ScCuOs (Cmcm) by ML-r²SCAN -> universal anisotropy factor AU 0.55
Ni9SiNb2 (P4/mmm) by ML-r²SCAN -> universal anisotropy factor AU 0.46